# Output of a DFT surrogate

Compound, Symmetry, System, Method, Result
PtP2S6, R3, -, ML-r2SCAN and r2SCAN+rVV10, electronic polarisability 33.0 Å³ per formula unit
calcium gallium arsenide Ca₃Ga₂As₄, #15, 300 K, ML-r2SCAN, four phonon percent of heat carrying phonons scattering 11.3